Estimated by a model fitted to DFT

When the Br_O-Cu_i pair in rutile SnO2 is calculated with surrogate HSE06, the binding energy (Fermi level at mid-gap) is -0.26 eV.